ML estimates for known or invented materials (not simulated directly)

Compound  Symmetry  Theory  Plasma frequency ω$_p$ [eV]
Ba$_2$Ga$_6$ZnP  R$\bar{3}$m  ML-r2SCAN  3.42
SrRuSn  Pnma  ML-r2SCAN  2.69
Ba6AgAu2P  R3  ML-r2SCAN  1.27
GeRh$_2$  Pnma  ML-r2SCAN  2.85
Ti6Ga2O  P-3m1  ML-r2SCAN  1.95
Ti$_2$Zn$_5$Rh  Pbam  ML-r2SCAN  3.12
Ca5La10Mo2Ir3O5  P2/m  ML-r2SCAN  1.89
Mg$_6$Hf$_5$Pd  Immm  ML-r2SCAN  2.73
Zn6HfIn5  Cmmm  ML-r2SCAN  5.39
LaRhRuAs$_2$  P4/nmm  ML-r2SCAN  3.45
NiCrTe$_2$  P2$_1$/c  ML-r2SCAN+rVV10  1.22
BaSr$_2$AlN  P4/mmm  ML-r2SCAN+rVV10  2.05
TaNb$_5$Ru$_6$  Immm  ML-r2SCAN  3.85
YCuAl$_4$Ge$_2$  R$\bar{3}$m  ML-r2SCAN  3.58
Sc4S4Br  I4/m  ML-r2SCAN  3.30
NaRh$_6$In$_5$  C2/m  ML-r2SCAN  4.13
Sc$_2$NbAlV$_3$Zn$_3$  P2$_1$/m  ML-r2SCAN  1.76
NdCr2In2  I4/mmm  ML-r2SCAN  3.00
ScMg2ZrGa2Cu2  P-4m2  ML-r2SCAN  4.28
La$_3$Cr$_2$O$_6$  I4/mmm  ML-r2SCAN+U  1.86
Ru$_3$CoGa$_3$Sn  R3  ML-r2SCAN  1.91
Co$_{16}$BP$_{15}$  Cm  ML-r2SCAN  2.14
TiV$_3$Pd$_{12}$  P4/mmm  ML-r2SCAN  2.87
BaV$_8$O$_{16}$  P$\bar{1}$  ML-r2SCAN  0.43
Mn$_5$Sn  P$\bar{1}$  ML-r2SCAN  2.79
Ba$_6$HfGa$_2$Fe$_3$Pt  Imma  ML-r2SCAN  1.54
Y$_2$RuGe  P2$_1$/m  ML-r2SCAN  2.51
YRh  Cmcm  ML-r2SCAN  2.78
Zr$_3$NbAl$_8$  R3m  ML-r2SCAN  2.84
Ir2ZnSn2  Pmmn  ML-r2SCAN  4.95
FeCrPtS4  Imma  ML-r2SCAN  1.58
TaNbGa$_2$  Pmc2$_1$  ML-r2SCAN  2.85